Surrogate-model predictions for materials that may not exist (not simulated directly).

Within ML-r2SCAN shifted to the HSE06 gap+SOC, tetragonal Pb₂IClF₂ (space group P4mm, tetragonal) is found to have a real refractive index (589 nm) of 2.4.
rhombohedral Si₂₂H₂₈Cl₆O₉ (space group R3m, rhombohedral) was studied in ML-r2SCAN+rVV10 shifted to the HSE06 gap, where its real refractive index (589 nm) equals 1.9.
Within ML-r2SCAN+rVV10 shifted to the HSE06 gap, triclinic C₈H₁₁N₅O₄ (space group P1̄, triclinic) is found to have a real refractive index (589 nm) of 1.8.
Within ML-r2SCAN+rVV10 shifted to the HSE06 gap, triclinic C₁₆H₁₁I₂NOS (space group P1̄, triclinic) is found to have a real refractive index (589 nm) of 2.1.
Within ML-r2SCAN shifted to the HSE06 gap, Sr4In2OsRuO12 (space group C2) is found to have a real refractive index (589 nm) of 2.3.
Within ML-r2SCAN+U shifted to the HSE06 gap, monoclinic Ti₂Pu₂CF₁₅ (space group C2/m, monoclinic) is found to have a real refractive index (589 nm) of 1.6.
orthorhombic Y₂EuSe₄ (space group Pnma, orthorhombic) was studied in ML-r2SCAN+rVV10 shifted to the HSE06 gap, where its real refractive index (589 nm) equals 2.5.
Within ML-r2SCAN shifted to the HSE06 gap, orthorhombic GaAg₂SbSe₄ (space group Pmn2₁, orthorhombic) is found to have a real refractive index (589 nm) of 3.8.
Within ML-r2SCAN shifted to the HSE06 gap, triclinic K₆Cu₉P₈O₃₂ (space group P1̄, triclinic) is found to have a real refractive index (589 nm) of 1.7.
Within ML-r2SCAN shifted to the HSE06 gap, orthorhombic SrCaSi (space group Pnma, orthorhombic) is found to have a real refractive index (589 nm) of 4.3.
Within ML-r2SCAN+U shifted to the HSE06 gap, monoclinic MoZn₂CaO₆ (space group C2/c, monoclinic) is found to have a real refractive index (589 nm) of 2.1.
monoclinic CdCeCs₂O₄ (space group P2/m, monoclinic) was studied in ML-r2SCAN shifted to the HSE06 gap, where its real refractive index (589 nm) equals 2.0.